Learned estimates of DFT results for possibly hypothetical materials

According to ML-DFT (r2SCAN), Ta3Fe4AlSb2 [Imm2] (temperature: 300) has an isotope-pure κ_ph at T = 300 K, averaged over directions (BTE, r2SCAN) of 16.2 W m-1 K-1.